Surrogate-model predictions

Compound, Space group, Case, Method, Remark, Result
zinc-blende SiGe, F-43m, "complex of a Sb atom occupying a Si site and a H interstitial, an ordered alloy", ML-estimated HSE06, -, binding energy of the 0 complex 0.55 eV
silicon, -, Cl at a site normally held by Si in the first coordination shell of Al substituting for Si, ML-estimated HSE06, shallow levels aren't counted, transition level above valence band (+2/+1) 0.57 eV
CoSi2, Fm-3m, "vacancy-assisted O on Si sites (with V_Si), fluorite-type", surrogate r2SCAN, -, energy barrier for diffusion (excluding formation) 1.92 eV
α-quartz SiO2, -, 1NN complex of the K interstitial with one Li atom in an interstitial position, surrogate HSE06, shallow levels aren't counted, thermodynamic charge transition level (+2/0) from the valence band 5.03 eV
"crystalline InGaZnO4, with Ga and Zn ordered in rows", -, nearest-neighbor pair of substitutional zinc on the gallium sublattice and a cadmium atom occupying a zinc site, ML-estimated HSE06, shallow levels aren't counted, location of ε(+1/0) above the valence band edge 0.22 eV
rutile TiO2, -, Si on Ti's site next to interstitial Be, ML-HSE06, -, binding energy of the neutral pair 0.25 eV
ZnS, F-43m, "+1 state of interstitially diffusing Pd, zinc-blende", surrogate r2SCAN, -, hopping barrier for long-range diffusion 0.32 eV
4H-SiC, -, complex of Mg on the C site and Si on the C site, surrogate HSE06, shallow levels aren't counted, position of the -1/-2 level above the VBM 2.32 eV